Estimated by a model fitted to DFT

| formula | theory | remark | result |
|---|---|---|---|
| rhombohedral Pd20Te7(01-12) deposited on cubic KMgF3(100) | surrogate r2SCAN+rVV10 | this method failed a lab check: work of separation | work of separation per unit area 0.45 J/m^2 |
| cubic SrO(100) deposited on cubic La2Hf2O7(110) | surrogate r2SCAN+rVV10 | - | work of separation per unit area 1.13 J/m^2 |
| face-centered cubic Ag(110) deposited on cubic AlAs(111)B | surrogate r2SCAN+rVV10 | this method failed a lab check: work of separation | work of separation per unit area 1.63 J/m^2 |
| monoclinic Ta2Se3(10-1) deposited on orthorhombic KO(010) | surrogate r2SCAN+rVV10 | this method failed a lab check: work of separation | work of separation per unit area 0.39 J/m^2 |
| cubic NiMnSb(100) deposited on hexagonal K3As(0001) | surrogate r2SCAN+rVV10 | this method failed a lab check: work of separation | work of separation per unit area 0.98 J/m^2 |
| orthorhombic AuSn4(010) deposited on cubic Hg3S2Cl2(100) | surrogate r2SCAN+rVV10 | this method failed a lab check: work of separation | work of separation per unit area 0.72 J/m^2 |
| tetragonal BaNb7O9(001) deposited on cubic ScAl3(111) | surrogate r2SCAN+rVV10 | - | work of separation per unit area 1.27 J/m^2 |
| TiN(001) on Pd-ended PdCoO2(0001) (delafossite structure) | surrogate r2SCAN+rVV10 | this method has passed no lab check, and failed one on pairs that react | interface separation energy 3.11 J/m^2 |
| cubic TiRu(100) deposited on cubic Tl2PtCl6(100) | surrogate r2SCAN+rVV10 | this method failed a lab check: work of separation | work of separation per unit area 2.65 J/m^2 |
| Fddd Ag2SO4(001) on Pna21 MgGeN2(010) | surrogate r2SCAN+rVV10 | - | work of separation per unit area 1.22 J/m^2 |
| trigonal Ti2O(01-11) deposited on trigonal Cs2PtC2(11-20) | surrogate r2SCAN+rVV10 | this method failed a lab check: work of separation | work of separation per unit area 1.12 J/m^2 |
| Pmmn Cu3Sn(021) on R-3m Sb(0001) | surrogate r2SCAN+rVV10 | - | work of separation per unit area 0.82 J/m^2 |
| double perovskite Ca3WO6(10-1) deposited on tetragonal Ga2AsP(100) [zincblende (110)] | surrogate r2SCAN+rVV10 | - | work of separation per unit area 1.22 J/m^2 |
| tetragonal AgInS2(110) deposited on tetragonal BaSrTi2O6(100) [perovskite (110)] | surrogate r2SCAN+rVV10 | - | work of separation per unit area 0.79 J/m^2 |
| cubic ZrRh3(100) deposited on rhombohedral CuGaO2(01-12) | surrogate r2SCAN+rVV10 | this method failed a lab check: work of separation | work of separation per unit area 2.03 J/m^2 |
| cubic Laves phase HfMo2(110) deposited on C49 ZrSi2(010) | surrogate r2SCAN+rVV10 | - | work of separation per unit area 4.45 J/m^2 |